Estimates, from a fitted model

Columns: ML-estimated formation enthalpy [eV/at.]; ML-estimated volume per atom [Å^3]; ML-estimated melting temperature [kelvin]; ML-estimated thermal expansion coefficient [10⁻⁶/K]; ML-estimated θ_D [kelvins]
RhB₅: -0.21, 7.96, 1900, 7.2, 770
AuF₆: -0.64, 14.44, 270, 31.3, 163
Rb₂GeBr₆O₁₈: -0.43, 16.30, 590, 39.6, 230
Co₉.₀₆Mo₃.₉₄: -0.03, 12.02, 1600, 9.7, 491
germanium(II) oxide (GeO): -1.41, 15.04, 1000, 15.5, 380
Ag₄Ca₂Te₃O₇: -1.28, 16.97, 1200, 16.2, 226
Cr0.1689B4.0531N: -0.40, 7.73, 2100, 5.0, 1188
MgAs: -0.59, 21.7, 1300, 13.4, 323
YNa₃O₃: -2.44, 14.45, 1600, 19.2, 487
LiICl₂: -1.10, 26.6, 440, 38.7, 158
PdP: -0.49, 15.45, 1200, 11.3, 295
FeH₈SeO₈: -1.09, 9.45, 530, 21.0, 373
PbPtCu₂S₄: -0.36, 20.1, 1000, 8.5, 221
Li2GeCl6: -1.52, 22.5, 550, 30.5, 233
RuFe₂La₂CaO₉: -2.60, 12.28, 1700, 10.1, 448
Ti₄O₉: -3.23, 10.73, 2100, 7.1, 771
Co4Ag3: 0.20, 13.84, 1300, 16.1, 299
Mo₀.₇₇Rh₀.₂₃: -0.04, 15.15, 2000, 7.5, 380
Ir₀.₅Co₀.₅O₂: -0.95, 10.40, 1400, 7.2, 441
Pt₄Sc₁₁: -0.81, 21.0, 1700, 12.8, 228
Er₄Sb₃: -1.12, 26.6, 2200, 12.1, 216
Sr6Br4O2: -2.33, 27.3, 1300, 24.9, 213
CrLi₄I₃O₁₁: -1.31, 13.09, 940, 24.2, 328
InCo: -0.03, 15.56, 1300, 14.2, 303
GaTlF4: -2.57, 14.76, 840, 18.7, 251
AuC₆Cl₉: -0.14, 21.8, 390, 31.9, 144
Al₄Ga₄As₅P₃: -0.55, 21.7, 1600, 5.2, 390
Cs₂SeBr₄: -1.29, 39.4, 680, 42.2, 107
SSb₂: -0.18, 26.7, 830, 16.1, 211
W₂Zn₆Cs₃K₃O₁₅: -2.01, 16.99, 1300, 16.0, 271
Mn₂₃B₆: -0.21, 10.32, 1500, 13.4, 544
HgTe₃Cl₂: -0.39, 30.2, 640, 28.0, 141